Machine-learning estimates for possibly hypothetical materials

According to ML-r2SCAN+rVV10, Na2SrThSe4 (sodium strontium thorium selenide) (P2/m) has a bulk modulus K of 37.7 GPa.
According to ML-r2SCAN, Sc5Co4Si (scandium cobalt silicide) (P4/mmm) has a bulk modulus K of 100 GPa.
At the ML-r2SCAN+rVV10 level, SbGaS4 (P-1) shows a bulk modulus K of 19.8 GPa.
According to ML-r2SCAN, Sc3GaCu4 (R-3m) has a bulk modulus K of 105 GPa.
According to ML-r2SCAN+U, Lu2WO6 (lutetium tungsten oxide) (C2/c) has a bulk modulus K of 147 GPa.
At the ML-r2SCAN level, ZnHfMg4S8 (zinc hafnium magnesium sulfide) (C2) shows a bulk modulus K of 64 GPa.
At the ML-r2SCAN level, Al2SiS (I-42d) shows a bulk modulus K of 71 GPa.
At the ML-r2SCAN level, intermetallic TiCo6Bi (P4/mmm) shows a bulk modulus K of 142 GPa.
At the ML-r2SCAN+U level, K2NaVOF5 (I4mm) shows a bulk modulus K of 47.6 GPa.
According to ML-r2SCAN, intermetallic Y4Fe2Au (R-3m) has a bulk modulus K of 61 GPa.
At the ML-r2SCAN level, MoSi (molybdenum silicide) (P21/c) shows a bulk modulus K of 227 GPa.
At the ML-r2SCAN+rVV10 level, BaCs2InSe2S2 (C2) shows a bulk modulus K of 21.3 GPa.
At the ML-r2SCAN+rVV10 level, C19H16N2O2 (P-1) shows a bulk modulus K of 13.2 GPa.
According to ML-r2SCAN, ScMgZn (I4/mmm) has a bulk modulus K of 62 GPa.
At the ML-r2SCAN+rVV10 level, K3Ca2USe6 (potassium calcium uranium selenide) (C2/m) shows a bulk modulus K of 34.8 GPa.
At the ML-r2SCAN+rVV10 level, C11H19NO6 (P-1) shows a bulk modulus K of 15.5 GPa.